Neural-network predictions for real and hypothetical materials (not calculations):

Calculations on a PbHf$_{0.25}$Sn$_{0.75}$O$_{3}$/KTa$_{0.25}$Nb$_{0.75}$O$_{3}$ heterostructure, (001) orientation, at the in-plane lattice constant of KTaO$_{3}$ with an ML model of a dielectric-dependent hybrid with spin–orbit coupling (remark: this method failed a lab check) yield an electron barrier from the first layer into the second of -0.9 eV. Calculations on amorphous 73.4HfO$_{2}$·25.3Al$_{2}$O$_{3}$·1.3Ta$_{2}$O$_{5}$ with ML-r²SCAN+rVV10 (remark: a learned potential made the glass) yield a density of 7.5 g/cm³.